Machine-learning estimates, not calculations

With ML-estimated r²SCAN+rVV10, we obtain for a hexagonal Ru(0001)/rhombohedral Bi3Se4(0001) stack a W_sep of 2.4 J/m2.